Properties predicted by machine learning for real and hypothetical materials (not calculations)

CaAgYTe₃ (P2₁/m, monoclinic), Teᵢ defect, under the most favorable growth conditions for the defect | ML-r2SCAN+rVV10 with HSE06 band edges (remark: further charges may be stable) | defect formation energy ΔHD,q (q = 0, EF = EV) 1.82 eV
Y₄Ga₄Cu₆Hg₃S₁₈ (P4/nmm, tetragonal), La(Hg) defect, under the most favorable growth conditions for the defect | ML-r2SCAN with HSE06 band edges (remark: further charges may be stable) | defect formation energy ΔHD,q (q = 0, EF = EV) 2.28 eV
AgZn₃GaS₅ (P1, triclinic), Li(Zn) defect, under the most favorable growth conditions for the defect | ML-r2SCAN with HSE06 band edges (remark: further charges may be stable) | defect formation energy ΔHD,q (q = 0, EF = EV) 1.05 eV
copper gallium disulfide (I4̄2d, tetragonal), Si(Ga) defect, under the most favorable growth conditions for the defect | ML-r2SCAN with HSE06 band edges (remark: further charges may be stable) | defect formation energy ΔHD,q (q = 0, EF = EV) 1.57 eV
BaLaGaO4 (Pca21), Ga on La's site, in the growth that favours it most | ML-r2SCAN with HSE06 band edges (remark: further charges may be stable) | defect formation energy ΔHD,q (q = 0, EF = EV) 2.23 eV
copper(I) oxide (Pn3̄m, cubic), Hᵢ defect, under the most favorable growth conditions for the defect | ML-r2SCAN with HSE06 band edges (remark: further charges may be stable) | defect formation energy ΔHD,q (q = 0, EF = EV) 1.73 eV
Ru₃Al₂Si₃ (P1̄, triclinic), B(Si) defect, under the most favorable growth conditions for the defect | ML-r2SCAN with HSE06 band edges (remark: further charges may be stable) | defect formation energy ΔHD,q (q = 0, EF = EV) 0.78 eV
GeC (R3m), C on Ge's site, in the growth that favours it most | ML-r2SCAN with HSE06 band edges (remark: further charges may be stable) | defect formation energy ΔHD,q (q = 0, EF = EV) 3.25 eV
NdCrS₃ (Pnma, orthorhombic), Cr(S) defect, under the most favorable growth conditions for the defect | ML-r2SCAN+rVV10 with HSE06 band edges (remark: further charges may be stable) | defect formation energy ΔHD,q (q = 0, EF = EV) 2.21 eV
Cr2S3 (Fddd), Ti on Cr's site, in the growth that favours it most | ML-r2SCAN with HSE06 band edges (remark: further charges may be stable) | defect formation energy ΔHD,q (q = 0, EF = EV) 0.43 eV
GeSiSe₄ (Pc, monoclinic), Siᵢ defect, under the most favorable growth conditions for the defect | ML-r2SCAN with HSE06 band edges (remark: further charges may be stable) | defect formation energy ΔHD,q (q = 0, EF = EV) 2.53 eV
Li2Al2Te3Se (C2), Se vacancy, in the growth that favours it most | ML-r2SCAN+rVV10 with HSE06 band edges (remark: further charges may be stable) | defect formation energy ΔHD,q (q = 0, EF = EV) 1.58 eV
CsTmS2 (R-3m), Mg on Tm's site, in the growth that favours it most | ML-r2SCAN+rVV10 with HSE06 band edges (remark: further charges may be stable) | defect formation energy ΔHD,q (q = 0, EF = EV) 1.30 eV
o-hafnia (Pca2₁, orthorhombic), Y(Hf) defect, under the most favorable growth conditions for the defect | ML-r2SCAN with HSE06 band edges (remark: further charges may be stable) | defect formation energy ΔHD,q (q = 0, EF = EV) 2.07 eV
GaHfF₇ (Pmna, orthorhombic), Fe(Ga) defect, under the most favorable growth conditions for the defect | ML-r2SCAN+rVV10 with HSE06 band edges (remark: further charges may be stable) | defect formation energy ΔHD,q (q = 0, EF = EV) 0.04 eV
SrYF5 (C2/c), Mg on Y's site, in the growth that favours it most | ML-r2SCAN with HSE06 band edges (remark: further charges may be stable) | defect formation energy ΔHD,q (q = 0, EF = EV) 2.02 eV